To the reader: each result here is what a machine-learned model estimates the named functional would give, not a calculation or measurement. Some random noise has been added.

With exchange and correlation described by ML-estimated HSE06, the association energy (energy released on pairing, with all species neutral) for an interstitial Sc atom adjacent to Fe occupying one Hf site in polar orthorhombic HfO2 is about 7.5 eV.
For a single Ga2Se2V defect in silicon, ML-estimated HSE06 gives the total association energy (energy released when the vacancy and all dopants come together, all species neutral) as 8.07 eV.
Applied to Au substituting for Y as a nearest neighbour of the H interstitial in bixbyite Y2O3, ML-estimated HSE06 gives the pair binding energy (energy of the isolated neutral defects minus that of the neutral pair) as about 4.6 eV.
The ML-estimated HSE06 prediction for the cluster binding energy (isolated neutral vacancy and dopants minus the neutral cluster) of the Ga2TeV cluster in Si is 5.8 eV.
